Properties predicted by machine learning (not first-principles results):

ML-r²SCAN run on Ra₃Te₆As₄P₁₄ in #14, for T = 300 K finished: heat-capacity-weighted anharmonic linewidth (% of frequency) = 1.4
ML-r²SCAN run on LiAlO₂ (lithium aluminate) in #48, for T = 300 K finished: heat-capacity-weighted anharmonic linewidth (% of frequency) = 1.2
ML-r²SCAN run on Sr₂Ti₇O₁₆ in #148, for T = 300 K finished: heat-capacity-weighted anharmonic linewidth (% of frequency) = 5.8
ML-r²SCAN run on Ba₂Sr₄Ge₃ in #216, for T = 300 K finished: heat-capacity-weighted anharmonic linewidth (% of frequency) = 3.4
ML-r²SCAN+rVV10 run on HfNBr (hafnium nitride bromide) in #166, for T = 300 K finished: heat-capacity-weighted anharmonic linewidth (% of frequency) = 0.9
ML-r²SCAN+U run on Ni₂NbPdO₆ in #146, for T = 300 K finished: heat-capacity-weighted anharmonic linewidth (% of frequency) = 1.8
ML-r²SCAN run on AlNbO₄ (aluminum niobate) in #88, for T = 300 K finished: heat-capacity-weighted anharmonic linewidth (% of frequency) = 2.2
ML-r²SCAN+U run on Rb₂Co₃V₂O₈(OH)₂ in #12, for T = 300 K finished: heat-capacity-weighted anharmonic linewidth (% of frequency) = 3.1
ML-r²SCAN run on PdAu2GeS4 in P1, at 300 K finished: heat-capacity-weighted anharmonic linewidth (% of frequency) = 1.6
ML-r²SCAN run on Ba3As6O6N8 in P-3, at 300 K finished: heat-capacity-weighted anharmonic linewidth (% of frequency) = 1.8
ML-r²SCAN run on Cs2ThO3 in Cmcm, at 300 K finished: heat-capacity-weighted anharmonic linewidth (% of frequency) = 4.9
ML-r²SCAN run on RhAsSe in P213, at 300 K finished: heat-capacity-weighted anharmonic linewidth (% of frequency) = 0.2
ML-r²SCAN+U run on MnCl₄ (manganese tetrachloride) in #88, for T = 300 K finished: heat-capacity-weighted anharmonic linewidth (% of frequency) = 3.1
ML-r²SCAN run on Co₄La₂O₉ in #165, for T = 300 K finished: heat-capacity-weighted anharmonic linewidth (% of frequency) = 2.1
ML-r²SCAN run on Ra₃MgPdO₆ in #167, for T = 300 K finished: heat-capacity-weighted anharmonic linewidth (% of frequency) = 2.2
ML-r²SCAN+U run on Nb₂AsP₃O₁₄ in #1, for T = 300 K finished: heat-capacity-weighted anharmonic linewidth (% of frequency) = 5.6
ML-r²SCAN+U run on Sr₂Li₃Cr₉O₂₈ in #12, for T = 300 K finished: heat-capacity-weighted anharmonic linewidth (% of frequency) = 5.0
ML-r²SCAN+U run on Sr₂Mg₄Mn₃W₆O₂₄ in #2, for T = 300 K finished: heat-capacity-weighted anharmonic linewidth (% of frequency) = 2.6
ML-r²SCAN+rVV10 run on ZnCd₂Se₂S in #36, for T = 300 K finished: heat-capacity-weighted anharmonic linewidth (% of frequency) = 1.9
ML-r²SCAN run on BaCaSc2F10 in I4/mmm, at 300 K finished: heat-capacity-weighted anharmonic linewidth (% of frequency) = 3.7
ML-r²SCAN run on Fr₂Li₂HfTe₄ in #21, for T = 300 K finished: heat-capacity-weighted anharmonic linewidth (% of frequency) = 3.6
ML-r²SCAN+rVV10 run on SrSn2O3 in Pnma, at 300 K finished: heat-capacity-weighted anharmonic linewidth (% of frequency) = 2.1
ML-r²SCAN+rVV10 run on SrCaCdP₂ in #36, for T = 300 K finished: heat-capacity-weighted anharmonic linewidth (% of frequency) = 1.8
ML-r²SCAN run on Rb4Sn5O12 in P-3m1, at 300 K finished: heat-capacity-weighted anharmonic linewidth (% of frequency) = 1.7